Estimated by a model fitted to DFT

A complex of an interstitial F atom and an interstitial Cu atom at nearest-neighbour separation in silicon was studied in estimated HSE06, where its binding energy for E_F pinned at the valence band's top equals -0.2 eV.
The Hf_Ga-Ga_i pair in wurtzite GaN was studied in surrogate HSE06, where its binding energy (positive if they attract) (Hf_Ga(+1) + Ga_i(+1) + 2 e⁻ → Hf_Ga–Ga_i(0)) equals 0.65 eV.
Within estimated HSE06, Si substituting for As paired with Cl at an interstitial site at nearest-neighbour distance in zinc-blende GaAs is found to have a binding energy (positive if they attract) (between neutral defects) of 1.56 eV.
Within ML-estimated HSE06, the 1NN complex of the F-on-N substitution with the Mg_B substitutional defect in hexagonal BN is found to have a defect-pair binding energy for F_N(0) + Mg_B(-1) → F_N–Mg_B(-1) of 2.71 eV.
The Sb_Ga-H_i pair in beta-Ga2O3 [C2/m] was studied in ML-predicted HSE06, where its stabilization energy of the pair in Sb_Ga(+2) + H_i(+1) → Sb_Ga–H_i(+3) equals -0.71 eV.
Within ML-estimated HSE06, I replacing a C atom beside Ca at a Si site in 3C-SiC is found to have a binding energy in the neutral charge state of 4.75 eV.
Within estimated HSE06, Lu on Hf's site next to Zr on Hf's site in polar orthorhombic HfO2 is found to have a binding energy of the pair in charge state 0 of -0.01 eV.
As replacing a N atom next to K at an Al site in wurtzite AlN was studied in ML-estimated HSE06, where its energy lowering upon pairing, As_N(0) + K_Al(0) → As_N–K_Al(0) equals 2.24 eV.
A H_i interstitial beside a Be_i interstitial in rutile SnO2 was studied in ML-estimated HSE06, where its E_B (neutral) equals -0.26 eV.
Within ML-predicted HSE06, interstitial Cr next to interstitial Fe in diamond (C) is found to have a binding energy of the pair in charge state -1 of 2.68 eV.
The Zr_Ge-Cu_i complex in quartz-type GeO2 was studied in ML-estimated HSE06, where its binding energy (positive if they attract) (Fermi level at the host's own trapped hole's level) equals 0.19 eV.
Within ML-predicted HSE06, the 1NN complex of a single Sr atom replacing La with Sn occupying one La site in rhombohedral LaAlO3 is found to have a Fermi-level-dependent binding energy at the valence band's top of 0.24 eV.
Within ML-HSE06, the nearest-neighbour configuration of C substituting for Zn and the Mg-on-Zn substitution in B4 ZnO is found to have a binding energy with the Fermi level at the valence band's top of 0.16 eV.
The Lu_Si-V_Si complex in beta-Si3N4 [P63/m] was studied in surrogate HSE06, where its binding energy (positive if they attract) (Lu_Si(-1) + v_Si(-4) → Lu_Si–v_Si(-5)) equals -0.89 eV.
Within ML-estimated HSE06, S on Ge's site next to interstitial O in diamond-cubic Ge [Fd-3m] is found to have a binding energy (positive if they attract) (S_Ge(+2) + O_i(0) → S_Ge–O_i(+2)) of 0.46 eV.
Within estimated HSE06, Ca occupying one Zr site directly beside Ag occupying one Zr site in monoclinic ZrO2 [P21/c] is found to have a binding energy evaluated at the host's own trapped hole's level of 0.6 eV.
Within ML-predicted HSE06, the first-neighbour pair formed by Ge at a site normally held by Ga and Ge occupying one In site in InGaZnO4 [P2/m] (an ordered alloy) is found to have a neutral-state association energy of -0.32 eV.
The F_O-O_i complex in bixbyite In2O3 [Ia-3] was studied in ML-predicted HSE06, where its reaction energy gain for F_O(+1) + O_i(-2) → F_O–O_i(-1) equals 1.88 eV.
Within estimated HSE06, a nearest-neighbor pair of an extra, interstitial Cu atom and Sb substituting for Hf in HfZrO4 [Pc] (an ordered alloy) is found to have a charge-neutral pair binding energy of 1.87 eV.
Within ML-estimated HSE06, P on Si's site next to interstitial Cu in α-quartz SiO2 is found to have a complex binding energy for total charge 0 of 2.72 eV.
A complex of the Cd-on-Al substitution and the Si-on-Al substitution at nearest-neighbour separation in theta-Al2O3 [C2/m] was studied in ML-predicted HSE06, where its binding energy of the neutral pair equals 5.95 eV.
Within ML-HSE06, substitutional O on the Y sublattice paired with a Be atom at an interstitial site in bixbyite Y2O3 is found to have a binding energy (positive if they attract) (O_Y(-3) + Be_i(+2) → O_Y–Be_i(-1)) of 3.66 eV.
Within ML-HSE06, Na on Ca's site next to Si on F's site in fluorite CaF2 is found to have a binding energy (positive if they attract) (Na_Ca(-1) + Si_F(+3) → Na_Ca–Si_F(+2)) of 2.36 eV.
B at a site normally held by La next to Y substituting for La in hexagonal La2O3 [P-3m1] was studied in surrogate HSE06, where its energy released by the reaction B_La(-2) + Y_La(0) → B_La–Y_La(-2) equals 0.18 eV.